Learned estimates of DFT results (not simulated directly)

Compound, Symmetry, Method, Remark, Result
Ca5PdAg2(100) surface, Pbam, ML-DFT-PBEsol, -, work function 2.80 eV
"La0.5Y0.5Al0.5In0.5O3–LaAlO3 heterointerface, (001) orientation, at the in-plane lattice constant of LaGa0.5Y0.5O3", -, an ML model of a dielectric-dependent hybrid + SOC, this method failed a lab check, hole barrier from the first layer into the second -0.33 eV